Surrogate-model predictions

Pbam Ti9Se2(100) on Fm-3m Al(110) / surrogate r2SCAN+rVV10 / W$_{sep}$ 3.4 J/m2
cubic NiAl (111) on monoclinic Ni$_5$Ge$_3$ (100) / surrogate r2SCAN+rVV10 / W$_{sep}$ 3.7 J/m2
antifluorite Ir$_2$P (111) on layered antiperovskite Na$_4$OI$_2$ (001) / surrogate r2SCAN+rVV10 (remark: this method failed a lab check: work of separation) / W$_{sep}$ 0.5 J/m2
hexagonal Ta$_3$AlC$_2$ (0001) on cubic ZrMo$_2$ (111) / surrogate r2SCAN+rVV10 / W$_{sep}$ 6.2 J/m2
Pm-3m UO3(100) on I-4 ZnGa2Te4(100) / surrogate r2SCAN+rVV10 / W$_{sep}$ 0.4 J/m2
cubic SrTl (110) on cubic BaMoO$_3$ (110) / surrogate r2SCAN+rVV10 / W$_{sep}$ 1.8 J/m2
cubic Yb (111) on cubic MgPd (100) / surrogate r2SCAN+rVV10 / W$_{sep}$ 3.2 J/m2
P-4m2 HgCdTe2(001) [zincblende (100)] on Cmce KO(010) / surrogate r2SCAN+rVV10 / W$_{sep}$ 0.5 J/m2
cubic YSe (100) on rhombohedral RbHoSe$_2$ (11-20) / surrogate r2SCAN+rVV10 (remark: this method failed a lab check: work of separation) / W$_{sep}$ 0.8 J/m2
cubic SrPd$_2$ (100) on MAX-phase Ti$_2$GaN (0001) / surrogate r2SCAN+rVV10 / W$_{sep}$ 3.4 J/m2
CuPd(110) on LiAlO2(100) (γ-LiAlO2 structure) / surrogate r2SCAN+rVV10 (remark: this method failed a lab check: a work of adhesion's change between two substrates) / W$_{sep}$ 0.8 J/m2
hexagonal ZrB$_2$ (10-11) on cubic LaRu$_2$ (111) / surrogate r2SCAN+rVV10 / W$_{sep}$ 3.2 J/m2
hexagonal Cr$_2$AlC (0001) on rhombohedral Ba$_3$As$_2$O$_8$ (0001) / surrogate r2SCAN+rVV10 (remark: this method failed a lab check: work of separation) / W$_{sep}$ 0.5 J/m2
cubic ScAl$_3$ (100) on tetragonal BaMoO$_4$ (001) / surrogate r2SCAN+rVV10 (remark: this method failed a lab check: work of separation) / W$_{sep}$ 1.2 J/m2
tetragonal CoSn$_2$ (110) on trigonal CaI$_2$ (0001) / surrogate r2SCAN+rVV10 (remark: this method failed a lab check: work of separation) / W$_{sep}$ 0.3 J/m2
Fm-3m La(111) on P6/mmm NbAu2(11-20) / surrogate r2SCAN+rVV10 / W$_{sep}$ 3.1 J/m2